At the ML-r²SCAN+rVV10 level, NpH2Br (P3121) shows an average electron effective mass of 11 m_0. According to ML-r2SCAN, a dilute Cu solute in Ru (P63/mmc) has an enthalpy of dissolution of the solute from its elemental form of 0.9 eV.